Neural-network predictions for materials that may not exist (not simulated directly).

ML-r2SCAN run on Ga3W gate on a-Al2O3 (remark: a learned potential made the glass; this method failed a lab check) finished: effective work function = 4.03 eV
ML-r2SCAN run on Nb3Fe on amorphous HfO2 (remark: a learned potential made the glass; this method failed a lab check) finished: effective work function = 3.74 eV
ML-r2SCAN run on Pd3Ba gate on a-Al2O3 (remark: a learned potential made the glass; this method failed a lab check) finished: effective work function = 3.71 eV
ML-r2SCAN run on Ni3In gate on a-ZrO2 (remark: a learned potential made the glass; this method failed a lab check) finished: effective work function = 4.12 eV
ML-r2SCAN run on Hf3Cu gate on a-HfSiO4 (remark: a learned potential made the glass; this method failed a lab check) finished: effective work function = 3.92 eV
ML-r2SCAN run on largely disordered PdY gate on a-Al2O3 (remark: a learned potential made the glass; this method failed a lab check) finished: effective work function = 3.36 eV
ML-r2SCAN run on Os3Tc gate on a-HfSiO4 (remark: a learned potential made the glass; this method failed a lab check) finished: effective work function = 4.59 eV
ML-r2SCAN run on AlSr gate on a-SiO2 (remark: a learned potential made the glass; this method failed a lab check) finished: effective work function = 2.87 eV
ML-r2SCAN run on crystalline TaW gate on a-ZrO2 (remark: a learned potential made the glass; this method failed a lab check) finished: effective work function = 3.79 eV
ML-r2SCAN run on Rh3Au on amorphous ZrO2 (remark: a learned potential made the glass; this method failed a lab check) finished: effective work function = 4.81 eV
ML-r2SCAN run on Be3Pt gate on a-SiO2 (remark: a learned potential made the glass; this method failed a lab check) finished: effective work function = 4.06 eV
ML-r2SCAN run on crystalline Zr3MoIr4 gate on a-ZrO2 (remark: a learned potential made the glass; this method failed a lab check) finished: effective work function = 3.93 eV
ML-r2SCAN run on crystalline W3Pt on amorphous Al2O3 with 2 O/nm² between them (remark: a learned potential made the glass; this method failed a lab check) finished: effective work function = 4.55 eV
ML-r2SCAN run on Ir3Os gate on a-HfO2 (remark: a learned potential made the glass; this method failed a lab check) finished: effective work function = 4.68 eV
ML-r2SCAN run on crystalline TaZrN2 on amorphous HfSiO4 with 4.5 O/nm² between them (remark: a learned potential made the glass; this method failed a lab check) finished: effective work function = 4.64 eV
ML-r2SCAN run on Nb3Ni gate on a-SiO2 (remark: a learned potential made the glass; this method failed a lab check) finished: effective work function = 4.04 eV